Machine-learning estimates (not calculations).

[ML-r2SCAN+rVV10 with HSE06 band edges] LiTa3O8(110)/AlAs(111)A heterojunction, lattice match 3: valence offset (film less substrate) = -3.84 eV
[ML-DFT (r2SCAN)] TbH2I [R-3m, No. 166]: electron effective mass = 0.80 electron masses
[ML-DFT (r2SCAN)] a-CuMg (atomic ratio Cu:Mg = 51:49) (remark: a learned potential made the glass): formation energy = -0.05 eV/atom
[ML-DFT (r2SCAN)] Mg2Ge [Fm-3m]: mean linear thermal expansion at 300 K = 14.8 ppm/K
[ML-DFT (r2SCAN)] PdPtSi [P-62m, No. 189]: formation energy = -0.72 eV per atom
[ML-hybrid DFT (HSE06)] Li2Zn3Cl8 [C2/m, No. 12]: predicted band gap = 5.73 eV
[ML-r2SCAN+rVV10 with HSE06 band edges] Td-MoTe2/1L-α-In2Se3 (tetrahedral In down) (remark: this method failed a lab check): electron barrier = 0.81 eV
[ML-r2SCAN with HSE06 band edges] Cs3IO5 [Cmcm, No. 63], K atom occupying a Cs lattice site (K_Cs) (remark: further charges may be stable): transition level above valence band (+1/0) = 0.95 eV
[ML-DFT (r2SCAN)] Ti2Ge2BiSbO10 [P-31c, No. 163], temperature: 300: mean lattice thermal conductivity with one isotope of each element at 300 K by the Boltzmann equation in r2SCAN = 3.3 W/(m K)
[ML-r2SCAN+rVV10] MgO(100)/NdSb(100) interface (remark: this method failed a lab check): work of separation = 0.53 J/m²
[ML-DFT (r2SCAN)] LiZn2BS4 [Cmc21, No. 36]: electronic permittivity by r2SCAN = 5.19
[ML-r2SCAN+rVV10 with HSE06 band edges] cubic GeTe(100)/ZnAs(010) heterojunction: valence offset (film less substrate) = 0.47 eV
[ML-DFT (r2SCAN)] Pt2Ga3/GaN(0001) Schottky junction: interface energy = 1.44 J/m²
[ML-DFT (r2SCAN)] a-PtNiW (atomic ratio Pt:Ni:W = 47:38:15) (remark: a learned potential made the glass): density = 15.87 g/cm³
[ML-DFT (r2SCAN)] HfZr3P2 [Amm2, No. 38], (113)-oriented surface: surface energy = 1.96 J/m²
[ML-r2SCAN+rVV10] NbC(001) (rock salt type) with a Ta(110) overlayer (remark: this method failed a lab check): work of separation = 3.88 J/m²
[ML-DFT (r2SCAN)] Y2GaPd2 [Immm], (114) surface: work function = 3.53 eV
[ML-r2SCAN with HSE06 band edges] LaPb3 on diamond(110) (remark: this method failed a lab check): electron barrier = 4.07 eV
[ML-hybrid DFT (HSE06)] PbHf7O16 [Pna21]: electronic permittivity = 4.47
[ML-r2SCAN with hybrid band edges] a-Si0.9La0.1O1.95/GaN heterojunction (remark: a learned potential made the glass; this method failed a lab check): electron barrier = 3.86 eV
[ML-r2SCAN+rVV10] P63/mmc WS2(0001) on R-3m Bi2Se3(0001) (remark: this method failed a lab check): work of separation = 0.27 J/m²
[ML-DFT (r2SCAN)] MgTiPd2 [P4/mmm, No. 123], (103)-oriented surface: surface energy = 1.49 J/m²
[ML-r2SCAN+rVV10 with HSE06 band edges] MgCdTe2 [Pmn21], F on Te's site, in the growth that favours it most (remark: further charges may be stable): formation energy with Fermi level in mid gap = 1.73 eV
[ML-RPBE] Ta2Ti9WC11 [P3m1, No. 156], (11-20)-oriented surface: adsorption energy of CO by RPBE = -1.92 eV